According to ML-DFT-r2SCAN, Ga<sub>3</sub>Ba on an amorphous SiO<sub>2</sub> substrate (remark: a learned potential made the glass; this method failed a lab check) has an effective work function of the metal on the dielectric of 2.93 eV.

According to ML-DFT-r2SCAN, crystalline NbZrN<sub>2</sub> on an amorphous Al<sub>2</sub>O<sub>3</sub> substrate (remark: a learned potential made the glass; this method failed a lab check) has an effective work function of the metal on the dielectric of 4.08 eV.

According to ML-DFT-r2SCAN, largely disordered HfBa on an amorphous ZrO<sub>2</sub> substrate (remark: a learned potential made the glass; this method failed a lab check) has an effective work function of the metal on the dielectric of 3.49 eV.

According to ML-DFT-r2SCAN, crystalline Zr3Mo on amorphous HfO2 (remark: a learned potential made the glass; this method failed a lab check) has an effective work function of the metal on the dielectric of 3.55 eV.

At the ML-DFT-r2SCAN level, largely disordered CaMo on an amorphous HfSiO<sub>4</sub> substrate, interfacial oxygen 4.5 nm⁻² (remark: a learned potential made the glass; this method failed a lab check) shows an effective work function of the metal on the dielectric of 3.69 eV.

At the ML-DFT-r2SCAN level, Ti<sub>3</sub>Sn on an amorphous HfSiO<sub>4</sub> substrate (remark: a learned potential made the glass; this method failed a lab check) shows an effective work function of the metal on the dielectric of 4.06 eV.

According to ML-DFT-r2SCAN, crystalline Zn3Ru on amorphous HfSiO4 with 7 O/nm² between them (remark: a learned potential made the glass; this method failed a lab check) has an effective work function of the metal on the dielectric of 5.19 eV.

According to ML-DFT-r2SCAN, ZrZn on amorphous SiO2 (remark: a learned potential made the glass; this method failed a lab check) has an effective work function of the metal on the dielectric of 3.89 eV.

At the ML-DFT-r2SCAN level, Sr<sub>3</sub>Ir on an amorphous SiO<sub>2</sub> substrate (remark: a learned potential made the glass; this method failed a lab check) shows an effective work function of the metal on the dielectric of 2.86 eV.

At the ML-DFT-r2SCAN level, crystalline Ni<sub>3</sub>Ag on an amorphous ZrO<sub>2</sub> substrate, interfacial oxygen 7 nm⁻² (remark: a learned potential made the glass; this method failed a lab check) shows an effective work function of the metal on the dielectric of 5.58 eV.

At the ML-DFT-r2SCAN level, CdTa on amorphous Al2O3 (remark: a learned potential made the glass; this method failed a lab check) shows an effective work function of the metal on the dielectric of 3.84 eV.

At the ML-DFT-r2SCAN level, BaSb on amorphous SiO2 (remark: a learned potential made the glass; this method failed a lab check) shows an effective work function of the metal on the dielectric of 2.98 eV.

At the ML-DFT-r2SCAN level, Mo<sub>3</sub>Ru on an amorphous ZrO<sub>2</sub> substrate (remark: a learned potential made the glass; this method failed a lab check) shows an effective work function of the metal on the dielectric of 4.09 eV.

According to ML-DFT-r2SCAN, CuTc on an amorphous ZrO<sub>2</sub> substrate (remark: a learned potential made the glass; this method failed a lab check) has an effective work function of the metal on the dielectric of 4.11 eV.

At the ML-DFT-r2SCAN level, largely disordered Al3Pb on amorphous ZrO2 (remark: a learned potential made the glass; this method failed a lab check) shows an effective work function of the metal on the dielectric of 3.64 eV.

According to ML-DFT-r2SCAN, Co3Ba on amorphous ZrO2 (remark: a learned potential made the glass; this method failed a lab check) has an effective work function of the metal on the dielectric of 3.57 eV.

At the ML-DFT-r2SCAN level, Mn<sub>3</sub>Rh on an amorphous HfO<sub>2</sub> substrate (remark: a learned potential made the glass; this method failed a lab check) shows an effective work function of the metal on the dielectric of 4.22 eV.

At the ML-DFT-r2SCAN level, Y<sub>3</sub>Os on an amorphous ZrO<sub>2</sub> substrate (remark: a learned potential made the glass; this method failed a lab check) shows an effective work function of the metal on the dielectric of 3.56 eV.

According to ML-DFT-r2SCAN, Cu<sub>3</sub>Fe on an amorphous SiO<sub>2</sub> substrate (remark: a learned potential made the glass; this method failed a lab check) has an effective work function of the metal on the dielectric of 4.09 eV.

At the ML-DFT-r2SCAN level, Ir3Zn on amorphous ZrO2 (remark: a learned potential made the glass; this method failed a lab check) shows an effective work function of the metal on the dielectric of 4.53 eV.

According to ML-DFT-r2SCAN, Pt3Cu on amorphous SiO2 (remark: a learned potential made the glass; this method failed a lab check) has an effective work function of the metal on the dielectric of 4.94 eV.

According to ML-DFT-r2SCAN, WNi on an amorphous Al<sub>2</sub>O<sub>3</sub> substrate (remark: a learned potential made the glass; this method failed a lab check) has an effective work function of the metal on the dielectric of 4.28 eV.

According to ML-DFT-r2SCAN, Co<sub>3</sub>Be on an amorphous SiO<sub>2</sub> substrate (remark: a learned potential made the glass; this method failed a lab check) has an effective work function of the metal on the dielectric of 4.18 eV.

According to ML-DFT-r2SCAN, crystalline W<sub>3</sub>HfC<sub>4</sub> on an amorphous HfSiO<sub>4</sub> substrate (remark: a learned potential made the glass; this method failed a lab check) has an effective work function of the metal on the dielectric of 4.37 eV.